ML estimates:

Compound	Symmetry	Theory	G-modulus [GPa]
Zr4Zn2N	Fd-3m	ML-r2SCAN+rVV10	62
Al4SiC2	P2_1/c	ML-r2SCAN	93
CoPt12Sn3	P4/mmm	ML-r2SCAN	72
stannic pyrophosphate	P2_1	ML-r2SCAN	41.8
VTcO4	I4_1md	ML-r2SCAN+U	105
Mg3Zn2O5	Cmcm	ML-r2SCAN+U	99
Na6Ac4Cd4O13	Pnma	ML-r2SCAN	32.0
Y4Co3	R-3m	ML-r2SCAN	33.7
SrYPd2Ga2	P-3m1	ML-r2SCAN	19.5
GaSnSbO6	P4_2nm	ML-r2SCAN	107
Ca2TcO4	Imm2	ML-r2SCAN	68
RaSb2O6	Cmcm	ML-r2SCAN+rVV10	66
La9Y9Th3ZnGe3C3	Pmma	ML-r2SCAN+rVV10	33.7
Pa4GaP	I422	ML-r2SCAN	58
hexagonal promethia	-	ML-r2SCAN+U	49
Ti3Zr2Ge3	Cmcm	ML-r2SCAN	78
Pt2CuAl	Cmcm	ML-r2SCAN	68
Lu2MgV4CuO15	P-1	ML-r2SCAN+U	46.3
Dy2CoGa8	P4/mmm	ML-r2SCAN	55
MgGeTe2	Fd-3m	ML-r2SCAN+rVV10	34.4
CaGd4AgAlBi	P4/mbm	ML-r2SCAN	28.9
Y3TaIn5Sn5Ge2	P-62m	ML-r2SCAN	22.2
TbGd2In3Ni3	P-62m	ML-r2SCAN	35.1
LiMgTa2S4Cl	P-6c2	ML-r2SCAN	48.1